Estimated by a model fitted to DFT

Calculations on Ce(001) on NaTaO3(001) (orthorhombic perovskite structure) with ML-predicted r2SCAN+rVV10 (remark: this method failed a lab check: a work of adhesion's change between two substrates) yield an ideal work of separation of 1.73 J m-2.